Surrogate-model predictions

crystal, space group, system, theory, result
4H-SiC, P63mc, selenium substituting for carbon paired with an oxygen interstitial, ML-HSE06, binding energy for all-neutral constituents 2.19 eV
monoclinic HfO2, P21/c, first-neighbour pair formed by Nb substituting for Hf and the Cu interstitial, surrogate HSE06, binding energy (positive if they attract) (Fermi level at the host's own trapped hole's level) -0.8 eV